# Learned estimates of DFT results for known or invented materials (not simulated directly)

KTaO3/BaTi0.25Ge0.75O3 on LaAlO3(001) by an ML model of a dielectric-dependent hybrid+SOC (remark: this method failed a lab check) => electron barrier from the first layer into the second 0.13 eV
Ca3P2 [R32] by ML-DFT-r2SCAN => static permittivity 13.9
monoclinic Ca5AgO6 [C2/m] by ML-r²SCAN and HSE06 => static permittivity 16.4
orthorhombic ZrTiVO6 [P212121] by ML-r²SCAN+U (remark: without LO-TO splitting) => top optical phonon 821 cm⁻¹